Surrogate-model predictions

According to ML-HSE, W_Al–H_i in α-aluminum oxide has a binding energy of the complex for W_Al[-1] + H_i[-1] → (W_Al-H_i)[-2] (positive = bound) of 0.98 eV.
According to surrogate HSE, Na on Ga's site next to Na on Ga's site in wurtzite GaN (P63mc) has a binding energy of the complex for neutral pair from neutral constituents (positive = bound) of 1.42 eV.